# Approximate values from a learned model (not first-principles results)

Within ML-HSE06, O24 Si5 V12 in No. 5 is found to have a predicted band gap of 1.2 eV.
Within ML-HSE06, Al1 Bi1 Cs1 H1 in No. 124 is found to have a predicted band gap of 1.2 eV.
Cu1 Ga1 In1 Sb2 in No. 11 was studied in ML-HSE06, where its predicted band gap equals 0.0 eV.
Ag4 Mn2 O15 V3 in No. 38 was studied in ML-PBE0, where its predicted band gap equals 1.3 eV.
Al3 Ge4 K2 La3 O18 in No. 194 was studied in ML-G0W0 with spin-orbit coupling, where its predicted band gap equals 6.5 eV.
Within ML-HSE06, Br2 C16 Cl1 F13 N2 O3 in No. 4 is found to have a predicted band gap of 3.6 eV.
Within ML-HSE06, Hf2 La2 O7 in No. 4 is found to have a predicted band gap of 6.0 eV.
Bi12 Ca1 Cd1 Na1 Zn1 in No. 38 was studied in ML-HSE06, where its predicted band gap equals 0.0 eV.